# A fitted model's guesses for known or invented materials (not calculations)

When ZrS2IBr in P-1 is calculated with ML-r²SCAN+rVV10, the estimated E$_{g}$ is 1.70 eV.

We ran ML-r²SCAN+rVV10 on amorphous Ti67Hf22Sr11 oxide (remark: a learned potential made the glass) and found that its E$_{form}$ is -3.44 eV per atom.

When Al$_{2}$O$_{3}$-SiO$_{2}$-ZrO$_{2}$ glass (molar ratio 49.3:34.3:16.4) is calculated with ML-r²SCAN with HSE06's shift (remark: a learned potential made the glass; this method failed a lab check), the estimated E$_{g}$ (Tauc) is 5.70 eV.

We ran ML-r²SCAN with HSE06's shift on amorphous In63Ge23W14 oxide (remark: a learned potential made the glass; this method failed a lab check) and found that its estimated E$_{g}$ (Tauc) is 3.32 eV.